Machine-learning estimates, not calculations

We ran ML-r2SCAN+rVV10 on Rh(110) [Fm-3m] on a SbI3(01-12) [R-3] substrate (remark: this method failed a lab check: work of separation) and found that its work of interfacial separation is 2 J m⁻².

We ran ML-r2SCAN+rVV10 on Mo2B(001) [I4/mcm] on an AlInN2(100) [Pmc21] [wurtzite (11-20)] substrate (remark: this method failed a lab check: work of separation) and found that its work of interfacial separation is 3.5 J m⁻².